Q: What does ML-r²SCAN give for Ta3GaAg4O12 in R-3?
A: The resistivity times mean free path along worst axis is 82 ×10⁻¹⁶ Ω m².

Q: What does ML-r²SCAN give for CrPt2Ca8 in Cm?
A: The resistivity times mean free path along worst axis is 54 ×10⁻¹⁶ Ω m².

Task: estimate the ML-r²SCAN result for Al2AuHf3 in P4/mmm.
Answer: resistivity times mean free path along worst axis 25.2 ×10⁻¹⁶ Ω m²

Q: What does ML-r²SCAN give for MoTi3C4 in I4/mmm?
A: The resistivity times mean free path along worst axis is 15.6 ×10⁻¹⁶ Ω m².

Q: What does ML-r²SCAN give for Hf2Rh3Sc in P4/mmm?
A: The resistivity times mean free path along worst axis is 12.6 ×10⁻¹⁶ Ω m².

Q: What does ML-r²SCAN give for GaFe2Ti2 in Immm?
A: The resistivity times mean free path along worst axis is 20.3 ×10⁻¹⁶ Ω m².

Task: estimate the ML-r²SCAN result for Ba2PdSiAl4 in Amm2.
Answer: resistivity times mean free path along worst axis 36.5 ×10⁻¹⁶ Ω m²

Task: estimate the ML-r²SCAN result for Sc2Al3 in R3m.
Answer: resistivity times mean free path along worst axis 17.6 ×10⁻¹⁶ Ω m²

Q: What does ML-r²SCAN give for Eu3Rh4Sb4 in Immm?
A: The resistivity times mean free path along worst axis is 36.8 ×10⁻¹⁶ Ω m².

Task: estimate the ML-r²SCAN result for Rh2ReV in P4/mmm.
Answer: resistivity times mean free path along worst axis 6.6 ×10⁻¹⁶ Ω m²

Task: estimate the ML-r²SCAN result for GaPdRu2Al4 in R-3m.
Answer: resistivity times mean free path along worst axis 19.2 ×10⁻¹⁶ Ω m²

Task: estimate the ML-r²SCAN result for Ga4Zn4Sr3 in Immm.
Answer: resistivity times mean free path along worst axis 21.9 ×10⁻¹⁶ Ω m²

Q: What does ML-r2SCAN+rVV10 give for CuGaTe4 in C2/m?
A: The resistivity times mean free path along worst axis is 29.9 ×10⁻¹⁶ Ω m².

Task: estimate the ML-r²SCAN result for AuHfMgAs3 in P21/m.
Answer: resistivity times mean free path along worst axis 92 ×10⁻¹⁶ Ω m²

Q: What does ML-r²SCAN give for Sn2Ni11VAl2 in P4/mmm?
A: The resistivity times mean free path along worst axis is 43.3 ×10⁻¹⁶ Ω m².

Task: estimate the ML-r²SCAN result for Sr3Yb2Zn3Fe4P3Ru3 in C2.
Answer: resistivity times mean free path along worst axis 91 ×10⁻¹⁶ Ω m²